Formula, Symmetry, Method, Absorption threshold for vertical transitions at α = 1 μm⁻¹ [eV]
Rb2TiGeO5, P4/nmm, ML-r2SCAN shifted to the HSE06 gap, 5.59
YAgMoCl4, Imma, ML-r2SCAN shifted to the HSE06 gap, 2.84
Ba2FeTaO6, P63/mmc, ML-r2SCAN+U shifted to the HSE06 gap, 3.44
K4SrP2S8, P-1, ML-r2SCAN+rVV10 shifted to the HSE06 gap, 3.99
Rb4RuO4, C2/m, ML-r2SCAN shifted to the HSE06 gap, 2.37
MgIn2Po4, P-1, ML-r2SCAN+rVV10 shifted to the HSE06 gap, 0.85
CsLuZnS3, P2, ML-r2SCAN+rVV10 shifted to the HSE06 gap, 3.89
CdGa2S4, I-4, ML-r2SCAN+rVV10 shifted to the HSE06 gap, 3.37
Ca2CdP2, Cmc2_1, ML-r2SCAN+rVV10 shifted to the HSE06 gap, 2.17
C10H12As2O2S, P2_1, ML-r2SCAN+rVV10 shifted to the HSE06 gap, 4.04
CsIF6, R-3, ML-r2SCAN shifted to the HSE06 gap with spin–orbit coupling, 4.76
NpCl4F, I4/m, ML-r2SCAN+rVV10 shifted to the HSE06 gap, 2.87
LiBeBr3, C2/m, ML-r2SCAN shifted to the HSE06 gap with spin–orbit coupling, 6.16
BaNdGaO4, P2_12_12_1, ML-r2SCAN shifted to the HSE06 gap, 5.75
NiGaF5, P2_1/c, ML-r2SCAN+U shifted to the HSE06 gap, 6.45
Na2NiH6, Fm-3m, ML-r2SCAN shifted to the HSE06 gap, 5.18
Li3Ca2NpO6, C2/m, ML-r2SCAN shifted to the HSE06 gap, 3.42
RbBiP4O12, P2_1/c, ML-r2SCAN shifted to the HSE06 gap, 6.40
Ca3Mg2O4Cl2, I4/mmm, ML-r2SCAN+rVV10 shifted to the HSE06 gap, 6.09
KLiHfF6, P-31c, ML-r2SCAN shifted to the HSE06 gap, 9.66
Al2GeI8, C2/m, ML-r2SCAN+rVV10 shifted to the HSE06 gap, 3.52
Si18Sn2WO43, C2, ML-r2SCAN shifted to the HSE06 gap, 5.56
Mn3Cu9Re6W2O28, C2/c, ML-r2SCAN+U shifted to the HSE06 gap, 1.84
Na2Be2Si2O7, Pnn2, ML-r2SCAN shifted to the HSE06 gap, 7.43